Machine-learning estimates, not calculations

Compound  Theory  W_sep [J/m^2]
monoclinic TaSb₂(001) on a C49 ZrSi₂(021) substrate  surrogate r2SCAN+rVV10  2.64